At the ML-r2SCAN+rVV10 with HSE06 band edges level, a cubic Ti2C(111) contact to cubic PbSe(100) (remark: this method failed a lab check) shows an n-type Schottky barrier height of 0.0 eV.